Compound, Method, Remark, Interface separation energy [J/m2]
Ru (0001) on top of TiSi-terminated Ti5Si3 (10−11), ML-r²SCAN+rVV10, this method failed a lab check, 4.6